Approximate values from a learned model for possibly hypothetical materials

Within ML-r2SCAN meta-GGA, NaPbCrO4 (Imma) is found to have an electronic part of the relative permittivity at the r²SCAN level of 4.44.
Na(110) on SrO(001) (rock salt structure) was studied in ML-r²SCAN+rVV10 with HSE06 band edges, where its electron injection barrier equals 1.42 eV.
rhombohedral Rb₂TlGa₃F₁₂ (R3̄m) was studied in ML-r²SCAN+rVV10, where its shear elastic modulus equals 25.4 GPa.
a tetragonal ZrO₂(001)/hexagonal AlN(101̄0) stack was studied in ML-r²SCAN+rVV10 (remark: this method failed a lab check), where its work of separation W_sep equals 2.32 J m⁻².
Within ML-r²SCAN+U, CaTiF6 (Fm-3m) is found to have a m_h of 6.7 m_0.
Within ML-r2SCAN meta-GGA, monoclinic BaSr₃La₄Ge₂O₁₄ (P2/m) is found to have a conduction-band effective mass of 0.79 m_0.
Within ML-r²SCAN with HSE06 band edges, a Rh_{Cu} center in orthorhombic Cu₂Si₃Sb (Pcca) (remark: further charges may be stable) is found to have a (0/-) acceptor level above the valence band of 0.60 eV.
Within ML-HSE06 with spin–orbit coupling, Cd0.25Mg0.75S/In0.5625Al0.4375As0.75P0.25 on GaAs(001) (remark: this method failed a lab check) is found to have a conduction band offset E_c(second layer) − E_c(first layer) of -0.05 eV.
rhombohedral Ir₂Si₃S₃ (R3̄) was studied in ML-r²SCANh, where its enthalpy of formation equals -0.80 eV atom⁻¹.
The Cu–Te exchange defect in cubic copper(II) telluride (CuTe) (Fm3̄m) (charge: 0) was studied in ML-r²SCAN+rVV10, where its energy cost of swapping two nearby atoms equals 2.07 eV.
Within an ML model of the study of adsorption in HSE06 (starting from r²SCAN's structures), monoclinic Cs₃YAc₂O₆(201̄) (C2/m) is found to have a HSE06 adsorption energy of OH of 0.62 eV.
cubic La₃HgO(110) (Pm3̄m) was studied in ML-r²SCAN+rVV10, where its specific surface energy equals 1.19 J m⁻².
the WP₂/Ge(100) metal-semiconductor junction was studied in ML-r²SCAN with HSE06 band edges (remark: this method failed a lab check), where its electron injection barrier equals 0.56 eV.
The (111) surface of SrCo2B2 (Fddd) was studied in ML-RPBE, where its N adsorption energy (RPBE) equals -0.84 eV.
Within ML-r²SCAN with HSE06's shift, a-Zr₀.₆₉Ti₀.₃₁O₁.₄₁N₀.₄ (remark: a learned potential made the glass; this method failed a lab check) is found to have an estimated band gap energy by the Tauc method of 3.41 eV.
a cubic YNiSb(100)/cubic Rb₂Te(111) stack was studied in ML-r²SCAN+rVV10 (remark: this method failed a lab check), where its work of separation W_sep equals 0.77 J m⁻².